Estimates for ideal, clean interfaces

At the surrogate r2SCAN+rVV10 level, Fe (100) [Im-3m]/LaCu₂ (0001) [P6/mmm] shows an ideal work of separation (W_sep) of 2.78 J/m^2.

According to surrogate r2SCAN+rVV10, CuAu₃ (111) [Pm-3m]/Bi₂Te₃ (0001) [R-3m] (remark: this method failed a lab check: work of separation) has an ideal work of separation (W_sep) of 0.83 J/m^2.

According to surrogate r2SCAN+rVV10, Fm-3m Ir(100) on Pm-3m ErMg(111) has an ideal work of separation (W_sep) of 4.69 J/m^2.

At the surrogate r2SCAN+rVV10 level, InGaAs₂ (100) [P-4m2] [zincblende (110)]/ZnAl₂O₄ (110) [Fd-3m] shows an ideal work of separation (W_sep) of 1.15 J/m^2.

At the surrogate r2SCAN+rVV10 level, AuSn₄ (010) [Ccce]/PmPo (100) [Fm-3m] shows an ideal work of separation (W_sep) of 1.14 J/m^2.

At the surrogate r2SCAN+rVV10 level, TiB₂ (10-12) [P6/mmm]/GaSb (100) [F-43m] (remark: this method failed a lab check: work of separation) shows an ideal work of separation (W_sep) of 2.69 J/m^2.

At the surrogate r2SCAN+rVV10 level, P63/m Nb3Se4(10-10) on P4/mmm TiAl(101) shows an ideal work of separation (W_sep) of 1.9 J/m^2.

According to surrogate r2SCAN+rVV10, Pnma Co2Si(100) on Pnma PdSi(011) has an ideal work of separation (W_sep) of 3.96 J/m^2.

According to surrogate r2SCAN+rVV10, LaZn₅ (11-21) [P6/mmm]/Al (111) [Fm-3m] has an ideal work of separation (W_sep) of 2.01 J/m^2.

At the surrogate r2SCAN+rVV10 level, NiAl(110) on LaScO3(001) (orthorhombic perovskite structure) (remark: this method failed a lab check: a work of adhesion's change between two substrates) shows a separation work of 1.49 J/m^2.

According to surrogate r2SCAN+rVV10, PtSe₂ (0001) [P-3m1]/Sb₂Te₃ (0001) [R-3m] (remark: this method failed a lab check: work of separation) has an ideal work of separation (W_sep) of 0.31 J/m^2.

At the surrogate r2SCAN+rVV10 level, Fe₄N (110) [Pm-3m]/FeP₂ (010) [Pnnm] (remark: this method failed a lab check: work of separation) shows an ideal work of separation (W_sep) of 3.24 J/m^2.

At the surrogate r2SCAN+rVV10 level, ThGe (100) [Fm-3m]/Au (111) [Fm-3m] shows an ideal work of separation (W_sep) of 2.27 J/m^2.

At the surrogate r2SCAN+rVV10 level, YGe₃ (010) [Cmcm]/Pt₅Se₄ (001) [P2₁/c] shows an ideal work of separation (W_sep) of 2.45 J/m^2.

At the surrogate r2SCAN+rVV10 level, Co₂B (101) [I4/mcm]/RbSmS₂ (10-14) [R-3m] (remark: this method failed a lab check: work of separation) shows an ideal work of separation (W_sep) of 1.35 J/m^2.

At the surrogate r2SCAN+rVV10 level, Rb₂Se₃ (010) [Cmc2₁]/PbTiO₃ (100) [P4mm] shows an ideal work of separation (W_sep) of 0.75 J/m^2.

At the surrogate r2SCAN+rVV10 level, Ba (110) in contact with YTaO₄ (−111) (remark: this method failed a lab check: a work of adhesion's change between two substrates) shows a separation work of 0.92 J/m^2.

At the surrogate r2SCAN+rVV10 level, Sc₃InN (110) [Pm-3m]/V₂GaC (0001) [P6₃/mmc] shows an ideal work of separation (W_sep) of 2.45 J/m^2.

At the surrogate r2SCAN+rVV10 level, RuO₂ (100) [P4₂/mnm]/Hf₂Si (001) [I4/mcm] shows an ideal work of separation (W_sep) of 5.46 J/m^2.

At the surrogate r2SCAN+rVV10 level, TaAs (001) [I4₁md]/BaTiF₆ (10-10) [R-3m] (remark: this method failed a lab check: work of separation) shows an ideal work of separation (W_sep) of 0.77 J/m^2.

According to surrogate r2SCAN+rVV10, Pm-3m NiAl(110) on Pnma SrCaGe(001) (remark: this method failed a lab check: work of separation) has an ideal work of separation (W_sep) of 1.46 J/m^2.

According to surrogate r2SCAN+rVV10, Al (100) [Fm-3m]/InGaSb₂ (001) [P-4m2] [zincblende (100)] (remark: this method failed a lab check: work of separation) has an ideal work of separation (W_sep) of 1.06 J/m^2.

At the surrogate r2SCAN+rVV10 level, V₃B₂ (100) [P4/mbm]/TaRuSb (110) [F-43m] (remark: this method failed a lab check: work of separation) shows an ideal work of separation (W_sep) of 3.88 J/m^2.

According to surrogate r2SCAN+rVV10, AgInS₂ (101) [I-42d]/LiAlSi (110) [F-43m] has an ideal work of separation (W_sep) of 1.23 J/m^2.